Re(0001) on a BaO-terminated cubic perovskite-type BaTiO₃(001) substrate by ML-r²SCAN+rVV10 with HSE06 band edges → φBn 1.98 eV
In₃AsTe₃ [Pbca] by ML-r²SCAN → predicted band-gap energy 0.49 eV